Compound & Space group & System & Functional & Remark & Result \\
\hline
RbNa3BiSb2F18 & P2/c & - & ML-r²SCAN & - & electron effective mass 5 m₀ \\
(10-1)-oriented RhIrTaO6 surface & P2 & - & ML-r²SCAN & - & work function Φ 6.0 eV \\
SrTiF6 (strontium hexafluorotitanate) & R-3m & - & ML-r²SCAN & - & ε_elec from r2SCAN 2.5 \\
SrZr0.75Sn0.25O3–LaScO3 heterointerface, coherently strained to (001)-oriented Sr0.5Ca0.5ZrO3 & - & - & an ML model of a dielectric-dependent hybrid+SOC & this method failed a lab check & ΔEc (LaScO3 relative to SrZr0.75Sn0.25O3) 0.5 eV \\
Ba4PdAu & C2/c & - & ML-r²SCAN & - & incompressibility 15 GPa \\
Sr24Hf8Te5O35 & C2 & - & ML-PBE0 & - & static dielectric constant 15 \\
C6H8O4Zn & P-1 & - & ML-r2SCAN+rVV10 & - & hole eff. mass 7 m₀ \\
CdSeTe (Te fraction 0.8125)–ZnSTe (Te fraction 0.5625) heterointerface, coherently strained to (001)-oriented In0.125Al0.875As & - & - & ML-HSE06+SOC & this method failed a lab check & ΔEv (CdSe0.1875Te0.8125 relative to ZnS0.4375Te0.5625) 0.6 eV \\
FeMn3(P2O7)2 & P21/c & (010) surface & ML-r2SCAN+U & - & ionisation energy 5.8 eV \\
ordered Zn0.5Cd0.5Te0.75Se0.25 & Cm & - & ML-r2SCAN+rVV10 & without LO-TO splitting & highest-frequency Γ mode without LO–TO splitting 201 cm-1 \\
CaMn2O8 & P-3 & - & ML-GW (G0W0 from r2SCAN) & - & estimated energy band gap 3.9 eV \\
Zr (zirconium) & Im-3m & single silver impurity atom & ML-r²SCAN & - & solution energy relative to the elemental solute 0.1 eV \\
C22H16F6O2S2 & P-1 & - & ML-r²SCAN & - & formation enthalpy -0.3 eV atom⁻¹ \\
ordered YTe0.25Se0.25S0.5 & P2/m & - & ML-r²SCAN & - & formation enthalpy -2.0 eV atom⁻¹ \\
La3Mg2Ta4Co4As4 & P-4m2 & - & ML-HSE06 & - & estimated energy band gap 0.0 eV \\
amorphous Si81Ta8Mg7Al4 oxide & - & - & ML-HSE06 & a learned potential made the glass & estimated energy gap including band tails 5.3 eV \\